Properties predicted by machine learning for real and hypothetical materials

Task: estimate the ML-DFT (r2SCAN) result for Hf6NbGa3Te3Pd27 (I4/mmm, No. 139).
Answer: formation enthalpy -0.72 eV atom⁻¹

Task: estimate the ML-DFT (r2SCAN) result for MoZrBaO6 (P-31c, No. 163).
Answer: formation enthalpy -2.94 eV atom⁻¹

Q: What does ML-DFT (r2SCAN) give for YSrC4 (I41/amd, No. 141)?
A: The formation enthalpy is -0.21 eV atom⁻¹.

Task: estimate the ML-DFT (r2SCAN) result for TcAs4 (Cm).
Answer: formation enthalpy -0.19 eV atom⁻¹